formula & symmetry & method & reflectance (550 nm) [%] \\
\hline
YTe2 & P4/nmm, no. 129 & ML-r2SCAN+rVV10 & 28 \\